Estimated by a model fitted to DFT

## α-Al2O3 (space group R-3c), H at an interstitial site in the first coordination shell of the Nb_Al substitutional defect
surrogate HSE06 results
E_B (neutral): 2.51 eV

## B3 AlAs, La substituting for Al directly beside the As monovacancy
estimated HSE06 results
remark: shallow levels aren't counted
transition level above valence band (0/-1): 1.3 eV

## Cu2O (space group Pn-3m), Ge_Cu substitution paired with a N interstitial
ML-estimated HSE06 results
binding energy of the neutral pair: 1.65 eV

## ZrO2, interstitial As atom, q = +1, monoclinic
ML-estimated r2SCAN results
hopping barrier for long-range diffusion: 2.73 eV

## HfO2, Si interstitial in charge state -2, monoclinic
estimated r2SCAN results
diffusion barrier: 2.03 eV

## cubic Sc2O3 (space group Ia-3), C_O-P_O pair
estimated HSE06 results
remark: shallow levels aren't counted
transition level below conduction band (+7/+5): 4.7 eV

## Si2N2O, interstitial Ru, q = +1, orthorhombic
ML-estimated HSE06 results
migration barrier: 0.66 eV

## zircon (ZrSiO4), Hf_Zr-La_Si pair
estimated HSE06 results
remark: shallow levels aren't counted
ε(+1/0) above the valence band maximum: 0.94 eV

## α-quartz SiO2, Li on Si's site next to Sn on Si's site
ML-HSE06 results
complex binding energy for total charge 0: 1.13 eV

## rock-salt MgO, Sr_Mg-V_Mg pair
estimated HSE06 results
binding energy associated with Sr_Mg(0) + v_Mg(+1) → Sr_Mg–v_Mg(+1): 1.33 eV

## C (space group Fd-3m), complex of an In_C substitution and a C_i interstitial
ML-predicted HSE06 results
energy gain upon In_C(0) + C_i(0) → In_C–C_i(0): 3.33 eV

## β-Ga2O3 (space group C2/m), Lu_Ga-Na_i complex
surrogate HSE06 results
binding energy for Lu_Ga(0) + Na_i(+1) → Lu_Ga–Na_i(+1): 0.07 eV

## silicon, N at an interstitial site with a single Ag atom replacing Si as its nearest neighbour
ML-estimated HSE06 results
complex binding energy, Ag_Si(-1) + N_i(0) → Ag_Si–N_i(-1): 1.47 eV

## 4H-SiC (space group P63mc), Mo_Si-V_Si complex
ML-estimated HSE06 results
binding energy with the Fermi level at mid-gap: 1.44 eV

## wurtzite GaN (space group P63mc), complex of a single F interstitial and interstitial Cl at nearest-neighbour separation
surrogate HSE06 results
remark: shallow levels aren't counted
E(+2/+1) − E_VBM: 0.25 eV

## zinc-blende GaAs, 1NN complex of one Cr atom in an interstitial position with the B_Ga substitutional defect
surrogate HSE06 results
binding energy (Fermi level at the conduction band's bottom): 0.22 eV

## α-quartz GeO2 (space group P3121), Lu on Ge's site next to a vacancy of O
ML-estimated HSE06 results
binding energy at E_F = mid-gap: 2.12 eV

## cubic InP (space group F-43m), first-neighbour pair formed by an extra Ni atom between lattice sites and substitutional Se on the P site
ML-HSE06 results
energy lowering upon pairing, Se_P(+1) + Ni_i(0) → Se_P–Ni_i(+1): 0.01 eV

## BN (space group F-43m), interstitial Ni beside O substituting for N
surrogate HSE06 results
fixed-charge binding energy for O_N(0) + Ni_i(0) → O_N–Ni_i(0): 1.82 eV

## wurtzite BeO (space group P63mc), Y occupying one Be site with a vacancy on the Be sublattice as its nearest neighbour
ML-predicted HSE06 results
binding energy (positive if they attract) (Y_Be(+1) + v_Be(0) → Y_Be–v_Be(+1)): 1.58 eV

## Hf0.5Zr0.5O2 in hafnia's polar orthorhombic form, with Hf and Zr in alternate (001) planes, Sr_Hf substitutional defect immediately neighbouring one Al atom in place of a host Zr atom
surrogate HSE06 results
pair binding energy at total charge +1: 1.39 eV

## alpha-Ge, one Re atom in place of a host Ge atom directly beside substitutional Sb on the Ge site
ML-predicted HSE06 results
remark: shallow levels aren't counted
transition level above valence band (+2/+1): 0.43 eV

## bixbyite In2O3, O monovacancy and a single W atom replacing In side by side
ML-predicted HSE06 results
remark: shallow levels aren't counted
+3/+2 level below the conduction band minimum: 0.31 eV

## bulk 2H-WS2, vacant S site directly beside a single Cl interstitial
estimated HSE06 results
binding energy (positive if they attract) (Fermi level at the conduction band's bottom): 1.62 eV